Formula & Functional & Remark & Static dielectric constant ε0 \\
\hline
amorphous Ga0.92Lu0.08O0.644N0.571 & ML-DFT-r2SCAN & a learned potential made the glass & 13.3 \\
amorphous 43.5In2O3-27.5HfO2-19.8SnO2-9.2Bi2O3 (mol%) & ML-DFT-r2SCAN & a learned potential made the glass & 18.3 \\
amorphous Al71Co29 oxynitride with 12% N & ML-DFT-r2SCAN & a learned potential made the glass & 10.1 \\
amorphous Ge45Te31Se24 & ML-DFT-r2SCAN & a learned potential made the glass & 24.7 \\
amorphous 38.9Y2O3-61.1TeO2 (mol%) & ML-DFT-r2SCAN & a learned potential made the glass & 17.1 \\
amorphous 29Nb2O5-47.7SnO2-23.2SiO2 (mol%) & ML-DFT-r2SCAN & a learned potential made the glass & 14.0 \\
amorphous 88.3WO3-11.7Na2O (mol%) & ML-DFT-r2SCAN & a learned potential made the glass & 10.6 \\
amorphous 55.6SnO2-33.3SiO2-11.1Ga2O3 (mol%) & ML-DFT-r2SCAN & a learned potential made the glass & 10.2 \\
amorphous Hf-La-O-N (cation ratio Hf:La = 85:15, N/(N+O) = 0.35) & ML-DFT-r2SCAN & a learned potential made the glass & 23.7 \\
amorphous Hf48B36As16 oxide & ML-DFT-r2SCAN & a learned potential made the glass & 11.0 \\
amorphous 59Al2O3-41Ta2O5 (mol%) & ML-DFT-r2SCAN & a learned potential made the glass & 11.9 \\
amorphous Fe46Si33Ga21 oxide & ML-DFT-r2SCAN & a learned potential made the glass & 8.5 \\
amorphous NbO1.41N0.726 & ML-DFT-r2SCAN & a learned potential made the glass & 30.9 \\
amorphous 76.4SnO2-12.4In2O3-11.2ZnO (mol%) & ML-DFT-r2SCAN & a learned potential made the glass & 15.0 \\
amorphous Al48Zn44C8 oxide & ML-DFT-r2SCAN & a learned potential made the glass & 9.7 \\
amorphous As28Ge28Se44 & ML-DFT-r2SCAN & a learned potential made the glass & 12.7 \\
amorphous Si80W17N3 (2.515 g/cm3) & ML-DFT-r2SCAN & a learned potential made the glass & 19.1 \\
amorphous 68.7SiO2-20.5Bi2O3-10.8CaO (mol%) & ML-DFT-r2SCAN & a learned potential made the glass & 10.4 \\
amorphous Ge28S26Se46 & ML-DFT-r2SCAN & a learned potential made the glass & 6.77 \\
amorphous 31.6In2O3-44.7SnO2-14.5HfO2-9.2ZnO (mol%) & ML-DFT-r2SCAN & a learned potential made the glass & 16.1 \\
amorphous Ga54Al30Sn16 oxide & ML-DFT-r2SCAN & a learned potential made the glass & 11.2 \\
amorphous 48.1In2O3-29.6ZnO-22.2SnO2 (mol%) & ML-DFT-r2SCAN & a learned potential made the glass & 15.6 \\
amorphous 73.5SiO2-24.5PbO-2K2O (mol%) & ML-DFT-r2SCAN & a learned potential made the glass & 7.08 \\
amorphous S65Se35 & ML-DFT-r2SCAN & a learned potential made the glass & 5.50 \\